Estimated by a model fitted to DFT

With ML-estimated r2SCAN+rVV10, we obtain for P-3m1 Mg3Sb2(10-11) on P4/nmm LaOF(101) an ideal work of separation (W$_{sep}$) of 0.8 J/m².